Estimates, from a fitted model

compound | ML-estimated fundamental gap [eV]
CsSrN is 1.11
aluminum indium copper sulfide Al0.37In0.63CuS2 (I-42d) is 2.02
sodium samarium iridium oxide NaSm4Ir5O16 is 0.40
Ba6La4Gd2O15 is 4.71
Te0.08Gd2S0.92O2 is 4.11
silver barium tin oxide Ag2.27Ba6Sn4.73O16 is 2.86
AgBi(PO3)2 is 3.19
WS1.25O0.75 is 1.89
In1.7Ga0.3Se3 is 1.92
silver gadolinium gold oxide Ag3GdAu2O6 is 1.67
bismuth holmium tantalum oxide Bi0.3Ho0.7TaO4 (P-1) is 3.73
Si3N2.4As1.6 is 2.53
rubidium iridium lead oxide Rb2Ir2Pb3O10 is 0.69
lutetium neodymium vanadium oxide Lu0.46Nd0.54VO4 (I41/amd) is 3.59
cesium beryllium arsenide CsBeAs is 1.55
Bi2Se2.97S0.03 (R-3m) is 0.30
silver nickel tin selenide Ag2NiSnSe4 is 0.85
NaTbF2Se6 is 1.65
cesium selenide CsSe is 2.04
ScIO (P4/nmm) is 3.47
Sr1.98Ca2As2Pb0.02O is 1.57
AgCd3PO6 is 2.98
Na2Al2GeSe6 is 2.75
barium lanthanum selenide BaLa2Se4 is 2.19